Surrogate-model predictions for materials that may not exist.

Au-Ag-Zn compound Au$_{5}$AgZn$_{6}$ (Cmmm)
functional: ML-r2SCAN
largest intraband plasma frequency: 8.80 eV

UCo2P2 (P4/nmm)
functional: ML-r2SCAN
bulk-to-shear modulus ratio: 1.84